Estimated by a model fitted to DFT

Q: What does ML-r²SCAN+rVV10 give for Pb (111) [Fm3̄m] deposited on NbRuSb (110) [F4̄3m] (remark: this method failed a lab check: work of separation)?
A: The W_sep is 1.76 J m-2.

Task: estimate the ML-r²SCAN+rVV10 result for VIr₃ (111) [Pm3̄m] deposited on YMg (111) [Pm3̄m].
Answer: W_sep 3.5 J m-2

Task: estimate the ML-r²SCAN+rVV10 result for Pt (001) in contact with B-terminated aluminium diboride-structured AlB₂ (0001) (remark: this method has passed no lab check, and failed one on pairs that react).
Answer: W_sep 3.76 J m-2

Q: What does ML-r²SCAN+rVV10 give for Mg₂Sn (111) [Fm3̄m] deposited on CsPbCl₃ (100) [Pm3̄m]?
A: The W_sep is 0.65 J m-2.

Q: What does ML-r²SCAN+rVV10 give for P-421m BaSe3(101) on Fm-3m PbS(111)?
A: The W_sep is 0.5 J m-2.

Q: What does ML-r²SCAN+rVV10 give for MgPd (111) [Pm3̄m] deposited on NiAl (111) [Pm3̄m]?
A: The W_sep is 3.21 J m-2.

Task: estimate the ML-r²SCAN+rVV10 result for V₃Si (111) [Pm3̄n] deposited on RbDyO₂ (0001) [R3̄m] (remark: this method failed a lab check: work of separation).
Answer: W_sep 0.45 J m-2

Q: What does ML-r²SCAN+rVV10 give for Pd (100) [Fm3̄m] deposited on Cs₂HgO₂ (101) [I4/mmm] (remark: this method failed a lab check: work of separation)?
A: The W_sep is 0.92 J m-2.

Task: estimate the ML-r²SCAN+rVV10 result for YH₂ (111) [Fm3̄m] deposited on Rb₂PtS₂ (011) [Immm] (remark: this method failed a lab check: work of separation).
Answer: W_sep 0.47 J m-2

Q: What does ML-r²SCAN+rVV10 give for Ag (110) [Fm3̄m] deposited on Ca₃SnO (110) [Pm3̄m] (remark: this method failed a lab check: work of separation)?
A: The W_sep is 1.56 J m-2.

Q: What does ML-r²SCAN+rVV10 give for CoSi₂ (111) [Fm3̄m] deposited on RbLuO₂ (101̄4) [R3̄m] (remark: this method failed a lab check: work of separation)?
A: The W_sep is 1.08 J m-2.

Q: What does ML-r²SCAN+rVV10 give for SrPd₅ (101̄0) [P6/mmm] deposited on Mo₂N (100) [I4₁/amd]?
A: The W_sep is 3.37 J m-2.

Q: What does ML-r²SCAN+rVV10 give for Al(111) on K-ended KMgF3(001) (cubic perovskite structure) (remark: this method failed a lab check: a work of adhesion's change between two substrates)?
A: The W_sep is 0.31 J m-2.

Task: estimate the ML-r²SCAN+rVV10 result for Cu₂GeTe₃ (121) [Imm2] deposited on Li₂CN₂ (101) [I4/mmm] (remark: this method failed a lab check: work of separation).
Answer: W_sep 0.45 J m-2

Q: What does ML-r²SCAN+rVV10 give for Nb (111) [Im3̄m] deposited on Hf₂N₂S (0001) [P3̄m1] (remark: this method failed a lab check: work of separation)?
A: The W_sep is 2.66 J m-2.

Q: What does ML-r²SCAN+rVV10 give for NbGe₂ (0001) [P6₂22] deposited on Pd₂B (101) [Pnnm]?
A: The W_sep is 2.77 J m-2.

Q: What does ML-r²SCAN+rVV10 give for SrSnO₃ (010) [Pnma] deposited on K₂PtS₂ (001) [Immm]?
A: The W_sep is 0.6 J m-2.

Q: What does ML-r²SCAN+rVV10 give for NbAs (103) [I4₁md] deposited on PrCd (110) [Pm3̄m]?
A: The W_sep is 2.03 J m-2.

Q: What does ML-r²SCAN+rVV10 give for CuPd (110) in contact with scheelite-structured BaWO₄ (101) (remark: this method failed a lab check: a work of adhesion's change between two substrates)?
A: The W_sep is 0.64 J m-2.

Q: What does ML-r²SCAN+rVV10 give for Ba₂ZnN₂ (110) [I4/mmm] deposited on InAs (110) [F4̄3m]?
A: The W_sep is 0.98 J m-2.

Q: What does ML-r²SCAN+rVV10 give for Fddd TiSi2(001) on Fm-3m HoAs(100)?
A: The W_sep is 1.58 J m-2.

Q: What does ML-r²SCAN+rVV10 give for Ti₃AlC (110) [Pm3̄m] deposited on Zr₃AlN (001) [Cmcm]?
A: The W_sep is 3.68 J m-2.

Q: What does ML-r²SCAN+rVV10 give for CuTe (001) [Pmmn] deposited on GeTe (110) [Fm3̄m] (remark: this method failed a lab check: work of separation)?
A: The W_sep is 0.32 J m-2.

Task: estimate the ML-r²SCAN+rVV10 result for Be(0001) on V-ended SrVO3(001) (cubic perovskite structure) (remark: this method has passed no lab check, and failed one on pairs that react).
Answer: W_sep 1.62 J m-2